Surrogate-model predictions

crystal  symmetry  case  method  result
4H-SiC  P63mc  complex of a single O interstitial and Cd on the C sublattice at nearest-neighbour separation  surrogate HSE06  binding energy (positive if they attract) (Fermi level at the valence band's top) 1.3 eV
monoclinic HfO2  P21/c  N on O's site next to a vacancy of Hf  estimated HSE06  binding energy of the pair in charge state +3 5.97 eV
α-Al2O3  R-3c  nearest-neighbor pair of Mg on the Al site and an In_Al substitution  surrogate HSE06  binding energy (attraction positive) for In_Al(0) + Mg_Al(+1) → In_Al–Mg_Al(+1) 0.18 eV
β-Ga2O3  -  Mo on Ga's site next to interstitial O  ML-predicted HSE06  binding energy (positive if they attract) (Fermi level at mid-gap) 0.98 eV